According to ML-r2SCAN meta-GGA, Y5CuGeSb2P4 [Cmce] has an energy of formation including the spin-orbit interaction of -1.31 eV/atom.